## monoclinic La8Tm2Ti4Sn2HgRh2 in C2, No. 5
ML-r2SCAN+rVV10 results
mean atomic volume: 26.7 Å^3/atom